Estimates, from a fitted model

For each compound: ML-estimated atomic volume [Å^3]; ML-estimated thermal conductivity [W/(m K)]
Ag2H12C3S2.4Se0.6Br2N6 13.25 0.72
AgIr(SBr4)2 28.6 0.72
CuH2Zn2I2BrO2 20.8 1.02
ErTiO 15.19 6.4
Na0.6Ca0.4Cu3Ru4O12 10.14 6.0
Rb2Na3SmCdBr10 33.5 0.377
neodymium hafnium oxide (Nd2HfO5) 15.07 3.14
CsCSeF5 19.15 0.75
Li3PCNiO7 9.87 2.54
Nb7B6Ga3 12.48 32.7
samarium gold sulfide (Sm4Au2S9) 21.7 1.26
BaBeH4O4 10.16 1.83
KNaTe4Ge2H2 28.2 0.71
barium nickel antimonide (BaNiSb2) 27.5 12.6
YbSiBiO5 13.03 2.78
nickel boride (Ni2B3) 7.88 49.4